Estimated by a model fitted to DFT

Within estimated r2SCAN+rVV10, a film of MgRh2O4(111) [Fd-3m] on AlN(0001)A [P63mc] is found to have a work of separation W_sep of 4.05 J m-2.
a film of CdCN2(01-12) [R-3m] on AlO2H(100) [Pnma] was studied in estimated r2SCAN+rVV10, where its work of separation W_sep equals 0.48 J m-2.
Fm-3m TaN(100) on P4/nmm PrOI(001) was studied in estimated r2SCAN+rVV10 (remark: this method failed a lab check: work of separation), where its work of separation W_sep equals 0.37 J m-2.
Within estimated r2SCAN+rVV10, a film of Pt(111) [Fm-3m] on OsAs2(010) [Pnnm] (remark: this method failed a lab check: work of separation) is found to have a work of separation W_sep of 2.99 J m-2.
Within estimated r2SCAN+rVV10, a film of TaN(10-10) [P-6m2] on ZnS(100) [F-43m] (remark: this method failed a lab check: work of separation) is found to have a work of separation W_sep of 0.57 J m-2.
a film of MgB2(10-10) [P6/mmm] on BaGeF6(01-12) [R-3m] was studied in estimated r2SCAN+rVV10 (remark: this method failed a lab check: work of separation), where its work of separation W_sep equals 1.07 J m-2.
Within estimated r2SCAN+rVV10, a film of Sn(101) [I41/amd] on VFeSb(110) [F-43m] (remark: this method failed a lab check: work of separation) is found to have a work of separation W_sep of 1.99 J m-2.
a film of Ba2ZrS4(001) [I4/mmm] on NaCl(100) [Fm-3m] was studied in estimated r2SCAN+rVV10, where its work of separation W_sep equals 0.33 J m-2.
CuPd(110)/Al-terminated Ti3AlC2(0001) (312 MAX type) was studied in estimated r2SCAN+rVV10 (remark: this method has passed no lab check, and failed one on pairs that react), where its work of separation W_sep equals 3.98 J m-2.
Within estimated r2SCAN+rVV10, P42/mnm TiO2(100) on I-42d CuInTe2(110) is found to have a work of separation W_sep of 0.49 J m-2.
a film of Cr5B3(112) [I4/mcm] on AgCu2PS4(010) [Pmn21] was studied in estimated r2SCAN+rVV10 (remark: this method failed a lab check: work of separation), where its work of separation W_sep equals 2.98 J m-2.
Within estimated r2SCAN+rVV10, Pm-3m TaIr3(111) on I4/mcm V5Si3(101) is found to have a work of separation W_sep of 5.14 J m-2.
Within estimated r2SCAN+rVV10, P4/mbm YB4(100) on P63/mmc LaSeF(0001) (remark: this method failed a lab check: work of separation) is found to have a work of separation W_sep of 2.02 J m-2.
a film of MgO(100) [Fm-3m] on AlInAs2(001) [P-4m2] [zincblende (100)] was studied in estimated r2SCAN+rVV10, where its work of separation W_sep equals 0.64 J m-2.
Within estimated r2SCAN+rVV10, Fddd TiSi2(111) on Cmcm LaRh(001) is found to have a work of separation W_sep of 3.01 J m-2.
a film of PrCd(100) [Pm-3m] on MgO2H2(0001) [P-3m1] was studied in estimated r2SCAN+rVV10 (remark: this method failed a lab check: work of separation), where its work of separation W_sep equals 0.57 J m-2.
P-3m1 TiSe2(0001) on P6/mmm Li3N(10-10) was studied in estimated r2SCAN+rVV10 (remark: this method failed a lab check: work of separation), where its work of separation W_sep equals 0.76 J m-2.
Within estimated r2SCAN+rVV10, a film of HoTe(100) [Fm-3m] on Ta3Al2C(100) [P4132] is found to have a work of separation W_sep of 2.03 J m-2.
Pt(111)/C(111) (diamond structure) was studied in estimated r2SCAN+rVV10 (remark: this method failed its lab check), where its work of separation W_sep equals 2.05 J m-2.
Within estimated r2SCAN+rVV10, a film of ZnSiAs2(100) [I-42d] on CaZrO3(010) [Pnma] is found to have a work of separation W_sep of 0.71 J m-2.
Within estimated r2SCAN+rVV10, a film of BeSe(100) [F-43m] on InBr(010) [Cmcm] is found to have a work of separation W_sep of 0.45 J m-2.
Within estimated r2SCAN+rVV10, a film of LuVO4(100) [I41/amd] on HfGeO4(112) [I41/a] is found to have a work of separation W_sep of 1.74 J m-2.
a film of YH2(110) [Fm-3m] on Hf2Si(211) [I4/mcm] was studied in estimated r2SCAN+rVV10, where its work of separation W_sep equals 1.84 J m-2.
Within estimated r2SCAN+rVV10, a film of TiAl3(101) [I4/mmm] on Co2MnSi(111) [Fm-3m] is found to have a work of separation W_sep of 4.59 J m-2.